Estimates, from a fitted model

compound | ML-estimated longitudinal velocity [km/s]
LiEuF3 is 4.87
OsB6 is 8.8
Ba0.92Ge3.65Sb8.35Pt4 is 3.82
Yb3Er5 is 2.30
Fe2GeS4 is 5.2
TlAsAuSe3 is 2.19
Ga2SnS3 is 3.91
Zn3Bi2 is 2.87
LuFe0.06Ni0.94Sb is 4.46
RbNaI2 is 2.40
CoGeN is 6.6
Cc MgSnAsP is 4.75
Zn3TcCl10 is 3.22
Sr3SiZr2O9 is 7.3
trigonal BaEu2As2 (P-3m1) is 3.46
P63/mmc Lu0.25Er0.75 is 3.07